Surrogate-model predictions

[ML-r²SCAN+rVV10] cubic Pb(100) on top of orthorhombic BaTiO3(010) (remark: this method failed a lab check: work of separation): W_sep = 0.48 J/m²
[ML-r²SCAN+rVV10] P4/mbm Mo3B2(100) on P63/mmc Mo2GaC(10-10): W_sep = 3.73 J/m²
[ML-r²SCAN+rVV10] orthorhombic Cu3Ge(001) on top of tetragonal Ba2ZrS4(001) (remark: this method failed a lab check: work of separation): W_sep = 0.99 J/m²
[ML-r²SCAN+rVV10] monoclinic GdTaO4(010) on top of orthorhombic YF3(101): W_sep = 0.89 J/m²
[ML-r²SCAN+rVV10] Ta-terminated TaB2(0001) covered by Rh(001) (remark: this method has passed no lab check, and failed one on pairs that react): W_sep = 6.74 J/m²
[ML-r²SCAN+rVV10] monoclinic Nb6C5(11-1) on top of hexagonal TaB2(0001): W_sep = 4.11 J/m²
[ML-r²SCAN+rVV10] rhombohedral TlBiS2(10-14) on top of cubic LiI(100): W_sep = 0.54 J/m²
[ML-r²SCAN+rVV10] hexagonal Ti3Al(0001) on top of cubic Pd3Sn(111): W_sep = 4.33 J/m²
[ML-r²SCAN+rVV10] orthorhombic Ni2Si(001) on top of cubic Li(110): W_sep = 2.68 J/m²
[ML-r²SCAN+rVV10] rhombohedral Sb(0001) on top of cubic LuS(100): W_sep = 0.9 J/m²
[ML-r²SCAN+rVV10] Pnma Ru2Si(001) on Fm-3m ScS(100): W_sep = 2.2 J/m²
[ML-r²SCAN+rVV10] monoclinic Pt5Se4(001) on top of rhombohedral LaAlO3(11-20) (remark: this method failed a lab check: work of separation): W_sep = 0.76 J/m²
[ML-r²SCAN+rVV10] cubic AuZn(100) on top of monoclinic HfZrO4(001) [ferroelectric hafnia (100)] (remark: this method failed a lab check: work of separation): W_sep = 1.23 J/m²
[ML-r²SCAN+rVV10] Pm-3m PdCu3(100) on P63/mmc MoTe2(0001) (remark: this method failed a lab check: work of separation): W_sep = 1.23 J/m²
[ML-r²SCAN+rVV10] cubic NbN(100) on top of cubic Mo3Ge(100): W_sep = 3.07 J/m²
[ML-r²SCAN+rVV10] cubic Mo(111) on top of cubic AlP(110) (remark: this method failed a lab check: work of separation): W_sep = 2.56 J/m²
[ML-r²SCAN+rVV10] cubic Sr3SnO(100) on top of tetragonal Ca4Sb2O(001) (remark: this method failed a lab check: work of separation): W_sep = 0.71 J/m²
[ML-r²SCAN+rVV10] trigonal CaMg2As2(10-11) on top of rhombohedral KErTe2(10-11): W_sep = 0.54 J/m²
[ML-r²SCAN+rVV10] trigonal La2O2S(0001) on top of cubic CaS(100): W_sep = 0.56 J/m²
[ML-r²SCAN+rVV10] P63/mmc Zn(0001) on I222 Ag2BaSnS4(010) (remark: this method failed a lab check: work of separation): W_sep = 0.38 J/m²
[ML-r²SCAN+rVV10] P42/mnm MoO2(100) on P63mc CdS(0001)A (remark: this method failed a lab check: work of separation): W_sep = 0.81 J/m²
[ML-r²SCAN+rVV10] cubic TiRu(100) on top of rhombohedral Ti5Al2C3(0001): W_sep = 4.98 J/m²
[ML-r²SCAN+rVV10] Fm-3m LaSe(100) on Cmcm CaTi2O4(001): W_sep = 1.08 J/m²
[ML-r²SCAN+rVV10] cubic Ta3Al2C(110) on top of hexagonal Zn(10-10): W_sep = 3.01 J/m²
[ML-r²SCAN+rVV10] hexagonal La(0001) on top of cubic ScN(100) (remark: this method failed a lab check: work of separation): W_sep = 1.57 J/m²
[ML-r²SCAN+rVV10] Pnma Ir3Si4(100) on R32 Ni3Se2(10-11): W_sep = 1.75 J/m²
[ML-r²SCAN+rVV10] orthorhombic MoGe2(001) on top of cubic TbZn(110): W_sep = 3.03 J/m²
[ML-r²SCAN+rVV10] orthorhombic CuSe2(010) on top of cubic TaIr3(111): W_sep = 2.27 J/m²
[ML-r²SCAN+rVV10] tetragonal MnIr(110) on top of monoclinic MoTe2(001): W_sep = 1.55 J/m²
[ML-r²SCAN+rVV10] P63/mmc AuSn(10-10) on Im-3m Mo(100): W_sep = 3.22 J/m²
[ML-r²SCAN+rVV10] hexagonal GaN(11-20) on top of rhombohedral Al4C3(0001): W_sep = 1.41 J/m²
[ML-r²SCAN+rVV10] monoclinic MoTe2(001) on top of cubic C(100) (remark: this method failed a lab check: work of separation): W_sep = 0.92 J/m²